# Estimates from a network trained on simulations for possibly hypothetical materials (not first-principles results)

ML-r2SCAN+rVV10 run on Ir(001)–fluorite-structured SrF2(111) interface (remark: this method failed a lab check) finished: W_sep = 0.58 J/m2
ML-r2SCAN+rVV10 run on Li2S(111) (Fm-3m)/CaF2(111) (Fm-3m) interface (remark: this method failed a lab check) finished: W_sep = 0.40 J/m2
an ML model of a dielectric-dependent hybrid+SOC run on Ba0.5Pb0.5Hf0.75Ti0.25O3/CaZr0.75Ti0.25O3 on YScO3(001) (remark: this method failed a lab check) finished: valence band offset (Ba0.5Pb0.5Hf0.75Ti0.25O3 relative to CaZr0.75Ti0.25O3) = 0.95 eV
ML-r2SCAN+rVV10 with HSE06 band edges run on Au(111)–B-type pentoxide-structured Nb2O5(110) interface finished: φBn = 1.93 eV